Surrogate-model predictions for possibly hypothetical materials (not simulated directly)

ML-r2SCAN, quasi-harmonic to first order gives YCr4Te8 (space group F-43m, #216) a direction-averaged linear expansion coefficient αL(300 K) computed with the r2SCAN functional of 11 10⁻⁶/K.
ML-r2SCAN+rVV10 with HSE06 band edges predicts that Ag(001) on B2O3(01−11) (trigonal boria structure) has an n-SBH of 2.7 eV.
ML-r2SCAN gives a-Ge-Pd (39 at.% Pd, balance Ge) (remark: a learned potential made the glass) a mass density of 7.5 g cm⁻³.
ML-r2SCAN+rVV10 gives C7H6N4S(001) surface (space group P-1, #2) a surface energy per unit area of 0.1 J/m2.